Neural-network predictions for known or invented materials.

Crystal	Symmetry	Functional	Electronic permittivity
YCoB5O10	P21/c	ML-HSE06	3.10
AuHoSe2	Pmn21	ML-r²SCAN and r²SCAN+rVV10	8.5